formula  symmetry  system  method  result
SnO2(110) [P42/mnm]/SnO2(100) [P42/mnm] heterostructure  -  -  ML-r²SCAN+rVV10 with HSE06 band edges  valence band offset Ev(film) − Ev(substrate) 0.02 eV
Sc2S3  R-3c, #167  neutral S-site vacancy, S-rich conditions  ML-r²SCAN+rVV10  formation energy 4.44 eV